{"formula": "CsCu2Ag3F8", "sg": "Cmce", "case": "(100) surface", "xc": "ML-DFT-r2SCAN", "predicted energy gap at the surface [eV]": 1.10}